Crystal	Symmetry	Theory	Electron band mass [m0]
MgAlO(AsO4)	C2/c	ML-DFT-r2SCAN	0.43
GeSi7C8	P3m1	ML-r2SCAN+rVV10	0.39
MgCrBO4	Pnma	ML-r2SCAN+U	5.4
In3SbTe3	R-3, rhombohedral	ML-r2SCAN+rVV10	0.137
CaIn2Se4	Cccm, orthorhombic	ML-r2SCAN+rVV10	0.36
LaAuF6	P4_12_12, tetragonal	ML-DFT-r2SCAN	14.4
P30H36Se4	P-1, triclinic	ML-r2SCAN+rVV10	2.35
Pb12O17	P2/m, monoclinic	ML-DFT-r2SCAN	1.05
Gd2GeAt2	P-3m1	ML-r2SCAN+rVV10	0.35
VO(PO4)	C2/c	ML-DFT-r2SCAN	2.56
Ba2MnBiSb	Cmc2_1, orthorhombic	ML-r2SCAN+rVV10	0.63
CuClF10	P2_1/c, monoclinic	ML-r2SCAN+rVV10	4.4
LiNiF5	C2/c, monoclinic	ML-DFT-r2SCAN	2.34
Sb2Pd3O8	C2/m, monoclinic	ML-DFT-r2SCAN	1.01
C11H10N2	P-1	ML-r2SCAN+rVV10	4.8
Cd3U4O12	P-421c	ML-r2SCAN+U	9.9